# Surrogate-model predictions for materials that may not exist (not simulated directly)

1. Ni3Co3Se8 [R-3m]: ML-r2SCAN luminous transmittance of a 10 nm thick film 25.9 %